Estimates, from a fitted model

# ML-estimated average volume per atom [Å³]; ML-estimated room-temperature thermal conductivity [W m⁻¹ K⁻¹]
SrK2N4O12 14.37 1.15
KHo0.98Fe0.02BeF6 13.58 2.14
In2Na6K3P5 26.1 1.57
YRbSe2S6 26.6 0.91
EuCo4Si0.05Sn0.95 15.23 10.5
TiO0.02Te1.98 26.5 5.7
La3TeO7 (Cmcm) 14.92 1.68
Au2Gd0.75Y0.25 (I4/mmm, #139) 20.6 28.9
Ge5H5SNO5 13.68 1.40
NdSi3Au (I4/mmm, #139) 18.64 22.3
Co9Te5Pb6Se30 23.3 1.08
Fe4Rh12Mg5Dy5Si6 (P4/mmm, #123) 15.99 13.0
Zn2Se2C3H10P2 13.22 2.13
RbPd0.48Ge0.52Br3 31.7 0.471
ClF5 14.99 1.09
WGd2O6 13.19 2.66
GdLiSiH2O5 (Pna21, #33) 10.36 1.91
AuNa3O 19.34 1.90
Na2Si4HInO11 12.23 2.00
BMg3PS7 (Pnma, #62) 20.3 1.85
Tm0.1Y0.9Fe3 15.58 7.8
PdAg2Mg 16.38 170
Tl2Ni3Se2 18.51 6.9
Al5Cr3La2 19.25 4.50